Values estimated by a neural network for materials that may not exist (not calculations)

ML-r²SCAN+U and HSE06 run on BaMnCo3O8 (P-1, #2) finished: static dielectric constant = 11